Machine-learning estimates (not first-principles results)

ML-r2SCAN meta-GGA predicts that the lanthanum iron iridium antimonide LaFe3IrSb12 (space group R-3) (absolute temperature 300 K) has an isotopically pure lattice thermal conductivity of 2.36 W/(m K).